Approximate values: calculated results with some random noise added.

Based on approximate HSE06, the E_b for neutral defects (energy cost of separating the pair) for H at an interstitial site neighboring H at an interstitial site in quartz-type germanium dioxide is estimated at 2.38 eV.
The value we adopt for the approximate LDA (VASP, on a learned potential's structure) per-defect segregation energy of a (11-23) grain boundary in Ru with S in hole 2 and its roomy atom taken out is -2.85 eV.
The approximate PBE0 functional places the E_b for Ge_Y^{-1} + N_O^{-1} -> (Ge_Y–N_O)^{-2} (energy cost of separating the pair) for Ge incorporated on the Y sublattice neighboring N incorporated on the O sublattice in bixbyite yttrium oxide at 0.2 eV.
Applied to a crystalline MoZrN2/amorphous Al2O3 gate stack (remark: a learned potential made the glass; doubtful), approximate r2SCAN with HSE06 band edges gives the Φ_Bp as 4.71 eV.
Question: For substitutional N on Ge or Si sites at the Si0.75Ge0.25/Si(110) interface (1.19×10¹⁴ per cm²) (remark: another sort of site lies lower; the alloy is an ordered stand-in), what is the ΔE (substituting for Ge in bulk Si0.75Ge0.25, relative to the main interface site) in approximate HSE06? Answer: 0.0 eV.
For B incorporated on the Ga sublattice neighboring Mg incorporated on the Ga sublattice in zincblende gallium arsenide, the E_b for neutral defects (energy cost of separating the pair) at the approximate HSE06 level of theory is about -0.1 eV.
The approximate HSE06 number for the E_b for Fermi level at the conduction band minimum (energy cost of separating the pair) of P on Si's site next to interstitial H in diamond cubic Si (Fd-3m) is 0.83 eV.
This section concerns W Σ3(112) GB (3× cell, F_i at site 1, Si_i at site 3, S_W at the compressed site), whose per-defect segregation energy in approximate r2SCAN is about -0.39 eV.
With exchange and correlation described by approximate r2SCAN, the E(impurity at interface) − E(impurity in bulk Si) for Be in place of Ge or Si at the interface of Ge on Si(111) (1.95×10¹⁴ per cm²) is about -1.16 eV.
The approximate r2SCAN unrelaxed work of separation for a TaSi/amorphous Al2O3 gate stack (remark: a learned potential made the glass) is about 1.6 J m⁻².
For the CaSi/Ge(001) metal-semiconductor junction, the Φ_Bn expected from approximate r2SCAN with HSE06 band edges is 0.21 eV.
We report the approximate r2SCAN+rVV10 with HSE06 band edges Φ_Bp for the Cu(110)/ML PtSe2 contact (remark: this method failed a lab check: a barrier's change between two contacts, against spectra) as 1.08 eV.
The approximate r2SCAN functional places the unrelaxed work of separation for a NbOs/amorphous ZrO2 gate stack (remark: a learned potential made the glass) at about 3.12 J m⁻².
Result for Li incorporated on the Zn sublattice neighboring Sn incorporated on the Zn sublattice in wurtzite zinc oxide (P63mc, no. 186) (remark: a level of Li_Zn(0) may be missing; Li_Zn probably holds its hole too weakly here), approximate HSE06 level, E_b for neutral defects (energy cost of separating the pair): about 3.50 eV.
For a vacancy of N next to a vacancy of Si in Si2N2O (Cmc21) (remark: v_N–v_Si(-2) can rearrange into a lower defect; v_N–v_Si can rearrange into a lower defect; v_N(0) can rearrange into a lower defect; v_N can rearrange into a lower defect; the host may rearrange around v_Si(-2); v_Si can rearrange into a lower defect), we find the approximate HSE06 E_b for Fermi level in the middle of the gap (energy cost of separating the pair) to be about 4.94 eV.
Question: For F incorporated on the O sublattice neighboring H at an interstitial site in m-hafnium oxide, what is the E_b for F_O^{+1} + H_i^{+1} -> (F_O–H_i)^{+2} (energy cost of separating the pair) in approximate HSE06? Answer: about 0.03 eV.
For the valence-band offset (Sr3GaN3 minus TeO2) for TeO2(110) [P41212] with a Sr3GaN3(0001) [P63/m] overlayer, the approximate r2SCAN+rVV10 with HSE06 band edges value is about 1.81 eV.
Note on a HfSe2/PbI2 van der Waals heterostructure: conduction-band offset (HfSe2 minus PbI2) with approximate r2SCAN+rVV10 with HSE06 band edges is about -0.77 eV.
